junction between Pb0.5Sr0.5HfO3 and BiGaO3, (001) orientation, at the in-plane lattice constant of GdScO3 | an ML model of a dielectric-dependent hybrid with spin–orbit coupling (remark: this method failed a lab check) | hole barrier from the first layer into the second: -0.01 eV
junction between PbSnO3 and NaSb0.25Nb0.75O3, (001) orientation, at the in-plane lattice constant of PbSnO3 | an ML model of a dielectric-dependent hybrid with spin–orbit coupling (remark: this method failed a lab check) | hole barrier from the first layer into the second: 0.58 eV
junction between KSb0.75Nb0.25O3 and Ca0.5Sr0.5ZrO3, (001) orientation, at the in-plane lattice constant of Ba0.5Sr0.5TiO3 | an ML model of a dielectric-dependent hybrid with spin–orbit coupling (remark: this method failed a lab check) | hole barrier from the first layer into the second: -0.20 eV
junction between YScO3 and Pb0.5Sr0.5TiO3, (001) orientation, at the in-plane lattice constant of SrSn0.5Ti0.5O3 | an ML model of a dielectric-dependent hybrid with spin–orbit coupling (remark: this method failed a lab check) | hole barrier from the first layer into the second: -0.96 eV
junction between LaLuO3 and LaYO3, (001) orientation, at the in-plane lattice constant of SrSnO3 | an ML model of a dielectric-dependent hybrid with spin–orbit coupling (remark: this method failed a lab check) | hole barrier from the first layer into the second: 0.35 eV
junction between NaSbO3 and AgNb0.75Ta0.25O3, (001) orientation, at the in-plane lattice constant of NdGaO3 | an ML model of a dielectric-dependent hybrid with spin–orbit coupling (remark: this method failed a lab check) | hole barrier from the first layer into the second: -1.80 eV
β-Al0.5Ga1.5O3/β-Al1.25In0.25Ga0.5O3 on β-Al1.25In0.25Ga0.5O3(001) | an ML model of a dielectric-dependent hybrid with spin–orbit coupling (remark: this method failed a lab check) | hole barrier from the first layer into the second: 0.21 eV
junction between β-Ga2O3 and β-Al0.75In0.5Ga0.75O3, (010) orientation, at the in-plane lattice constant of β-Al0.75Ga1.25O3 | an ML model of a dielectric-dependent hybrid with spin–orbit coupling (remark: this method failed a lab check) | hole barrier from the first layer into the second: -0.11 eV
junction between CaHfO3 and Y0.5La0.5ScO3, (001) orientation, at the in-plane lattice constant of SrTiO3 | an ML model of a dielectric-dependent hybrid with spin–orbit coupling (remark: this method failed a lab check) | hole barrier from the first layer into the second: -0.53 eV
junction between Y0.5Bi0.5Ga0.25Lu0.75O3 and Pb0.5Sr0.5SnO3, (001) orientation, at the in-plane lattice constant of La0.5Bi0.5In0.5Lu0.5O3 | an ML model of a dielectric-dependent hybrid with spin–orbit coupling (remark: this method failed a lab check) | hole barrier from the first layer into the second: 0.56 eV
junction between La0.5Y0.5Sc0.75Lu0.25O3 and BiScO3, (001) orientation, at the in-plane lattice constant of KTaO3 | an ML model of a dielectric-dependent hybrid with spin–orbit coupling (remark: this method failed a lab check) | hole barrier from the first layer into the second: -0.68 eV
junction between KNbO3 and PbSnO3, (001) orientation, at the in-plane lattice constant of SrTiO3 | an ML model of a dielectric-dependent hybrid with spin–orbit coupling (remark: this method failed a lab check) | hole barrier from the first layer into the second: -0.56 eV
AgNbO3/AgTa0.25Nb0.75O3 on SrTiO3(001) | an ML model of a dielectric-dependent hybrid with spin–orbit coupling (remark: this method failed a lab check) | hole barrier from the first layer into the second: 0.09 eV
CaTiO3/Ba0.5Pb0.5TiO3 on SrHfO3(001) | an ML model of a dielectric-dependent hybrid with spin–orbit coupling (remark: this method failed a lab check) | hole barrier from the first layer into the second: -0.55 eV
junction between β-Al0.25In0.25Ga1.5O3 and β-Al1.25In0.5Ga0.25O3, (−201) orientation, at the in-plane lattice constant of β-Al0.75In0.5Ga0.75O3 | an ML model of a dielectric-dependent hybrid with spin–orbit coupling (remark: this method failed a lab check) | hole barrier from the first layer into the second: 0.10 eV
junction between β-Ga1.25Al0.75O3 and β-In0.5Al0.5GaO3, (−201) orientation, at the in-plane lattice constant of β-Al1.25In0.25Ga0.5O3 | an ML model of a dielectric-dependent hybrid with spin–orbit coupling (remark: this method failed a lab check) | hole barrier from the first layer into the second: -0.57 eV